Machine-learning estimates, not calculations

Compound & System & Functional & Binding energy (positive if they attract) (Fermi level at mid-gap) [eV] \\
\hline
quartz-type GeO2 & C substituting for Ge adjacent to an interstitial Be atom & ML-HSE06 & 1.07 \\